Surrogate-model predictions

surrogate HSE06 gives the nearest-neighbour configuration of the Co interstitial and an extra Cl atom between lattice sites in silicon a binding energy (positive if they attract) (Cl_i(+1) + Co_i(+1) → Cl_i–Co_i(+2)) of 0.01 eV.

estimated HSE06 predicts that K at an Al site paired with an O vacancy in theta-Al2O3 (C2/m) (remark: shallow levels aren't counted) has a transition level above valence band (+2/+1) of 0.72 eV.

ML-HSE06 gives Ca on Zr's site next to P on O's site in monoclinic ZrO2 (P21/c) (remark: shallow levels aren't counted) a +3/+1 charge-state transition energy above the VBM of 2.62 eV.

ML-HSE06 predicts that the first-neighbour pair formed by Br occupying one N site and Sc substituting for Al in wurtzite AlN (remark: shallow levels aren't counted) has a transition level above valence band (+2/+1) of 4.2 eV.

ML-HSE06 predicts that the Cu interstitial and the S-on-O substitution on neighbouring sites in bixbyite In2O3 (Ia-3) has a neutral-state association energy of 0.41 eV.

surrogate HSE06 predicts that the Fe_i defect paired with substitutional W on the Hf site at nearest-neighbour distance in polar orthorhombic HfO2 has an energy gain upon W_Hf(-2) + Fe_i(0) → W_Hf–Fe_i(-2) of 0.98 eV.

estimated HSE06 gives Ag replacing a B atom next to a Mo_B substitution in bulk hexagonal BN (remark: shallow levels aren't counted) a transition level above valence band (+2/+1) of 0.92 eV.

ML-HSE06 predicts that an extra, interstitial K atom beside interstitial H in β-Ga2O3 (remark: shallow levels aren't counted) has a location of ε(+2/0) above the valence band edge of 4.11 eV.

surrogate HSE06 predicts that the Sr-on-Ga substitution and a single Si atom replacing Ga on neighbouring sites in wurtzite GaN (P63mc) has a complex binding energy, Si_Ga(+1) + Sr_Ga(-1) → Si_Ga–Sr_Ga(0) of 0.69 eV.

estimated HSE06 predicts that the Nb_Si-Cu_i pair in alpha-quartz SiO2 (P3221) has a binding energy (positive if they attract) (Nb_Si(+1) + Cu_i(+1) → Nb_Si–Cu_i(+2)) of -0.76 eV.

surrogate HSE06 gives a vacancy left by a missing Zr atom adjacent to the Mn_i defect in Hf0.5Zr0.5O2 in hafnia's polar orthorhombic form, with Hf and Zr in alternate (001) planes a stabilization energy of the pair in v_Zr(-3) + Mn_i(+3) → v_Zr–Mn_i(0) of 5.46 eV.

surrogate r2SCAN predicts that P migration by the vacancy mechanism in BeO (P63mc) (wurtzite, on O's site, paired with a vacancy of O, charge -1) has a rate-limiting migration barrier of 5.05 eV.

estimated HSE06 gives Ti on Si's site next to interstitial vanadium (V, which isn't a vacancy) in 4H-SiC (P63mc) (remark: shallow levels aren't counted) a charge-state transition level (2+/+) referenced to the VBM of 1.25 eV.

ML-HSE06 predicts that O substituting for C directly beside C at an interstitial site in diamond has a binding energy (positive if they attract) (Fermi level at mid-gap) of 5.34 eV.

ML-predicted HSE06 gives Na at a Ga site beside a Ga_As substitution in zinc-blende GaAs a neutral complex dissociation energy of 1.44 eV.

estimated HSE06 gives an O vacancy paired with a Cu interstitial in rutile SnO2 (remark: shallow levels aren't counted) a +4/+3 level below the conduction band minimum of 2.16 eV.

estimated r2SCAN gives interstitial Co, q = 0 in anatase TiO2 a kinetic barrier to long-range diffusion of 0.62 eV.